Machine-learning estimates for materials that may not exist (not calculations):

Sc2GaAlO6 [R-3] (temperature: 300) was studied in ML-r2SCAN meta-GGA, where its r2SCAN-BTE orientationally averaged lattice thermal conductivity at 300 K in the isotopically pure limit equals 9.2 W/mK. Within ML-r2SCAN meta-GGA, a neutral vacant S site in Zn4Cd12TeS15 [R3m] (S-rich limit) is found to have a defect formation energy of 2.69 eV.